All values below are estimates from a machine-learned model of what the named method would give, not calculations or measurements. Some random noise has been added.

Result for Ni(111) on HfSiO4(100) (zircon structure) with 7.7 atoms of N per square nanometre where the two meet (remark: not checked against measurements), ML-estimated r2SCAN level, relaxed adhesion energy (work per area to split the interface, minimized over which surface keeps the impurity): 0.8 J/m2.
Based on ML-estimated HSE06, the binding energy (drop in energy from two distant neutral defects to one neutral pair) for a defect pair in SiGe, ordered as zinc blende (the real alloy is random) with Hf occupying one Si site next to W occupying one Si site is estimated at 0.7 eV.
Property: relaxed film-substrate work of separation; system: an overlayer of Ag(111) on HfO2(001) (baddeleyite structure) with H at 12.0 atoms per nm² at the buried interface (remark: this method failed a lab check: a work of adhesion's change between two substrates); ML-estimated r2SCAN+rVV10 value: 0.6 J/m2.
In the ML-estimated r2SCAN description of Ga occupying one Si site where BaSi6 meets Si(001) (remark: an idealized interface), the dopant segregation energy (positive if the dopant prefers the semiconductor interior to every interface site) is -0.8 eV.
Question: For the Li interstitial at the Si3Ge(001) face beneath a layer of amorphous Al0.5Ca0.5O0.91N0.23 (remark: an idealized interface; a learned potential made the glass), what is the dopant segregation energy (positive if the dopant prefers the semiconductor interior to every interface site) in ML-estimated r2SCAN? Answer: -1.4 eV.
When a layer of Sn(100) on a substrate of B-ended aluminium diboride-type ScB2(0001) with 2.7 atoms of Zr per square nanometre sandwiched between them (remark: not checked against measurements) is treated with ML-estimated r2SCAN, the relaxed interfacial work of separation is 1.7 J/m².
What does ML-estimated HSE06 give for the full dissociation energy (cost of separating the cluster into a vacancy and individual dopants, all neutral) of the vacancy-dopant cluster TeC3V in Si (Fd-3m)? about 4.8 eV.
The ML-estimated r2SCAN value of the segregation energy (energy change on moving the dopant from inside the semiconductor to its most stable interface site) for the C interstitial in the interfacial region of V3Ge/SiGe(001) (remark: an idealized interface) is -3.0 eV.
At the ML-estimated HSE06 level, the neutral-state binding energy for monolayer MoTe2 with one Cu atom adsorbed on the sheet sitting right next to an adsorbed S atom is 1.65 eV.
With exchange and correlation described by ML-estimated r2SCAN, the segregation energy (negative when the best interface site is more stable than a site inside the semiconductor) for an extra C atom between lattice sites at the buried interface of PdSi (MnP type)-covered Si(110) (remark: an idealized interface) is about -1.9 eV.
The relaxed adhesion energy (work per area to split the interface, minimized over which surface keeps the impurity) for Pb(111) bonded to X1 oxyorthosilicate-type La2SiO5(100) with 7.6e14 B atoms per square centimetre in between (remark: not checked against measurements), according to ML-estimated r2SCAN, is 0.89 J/m².
